Within ML-r2SCAN+rVV10, Cs3AsTe3(100) surface (No. 11) (from the bulk band edges) is found to have an E_vac − E_VBM of 3.59 eV.
Within ML-r2SCAN on a learned potential's paths, Ga migration by the interstitial mechanism in TiGa (P4/mmm) (path: the easiest) is found to have an activation energy for migration of 0.15 eV.